# Values estimated by a neural network (not first-principles results)

When Y3RuSi3 (space group C2/m) is calculated with ML-r2SCAN, the Drude plasma frequency is 2.10 eV.
When Sc<sub>6</sub>AgIn<sub>2</sub> (space group C2/m) is calculated with ML-r2SCAN, the Drude plasma frequency is 2.07 eV.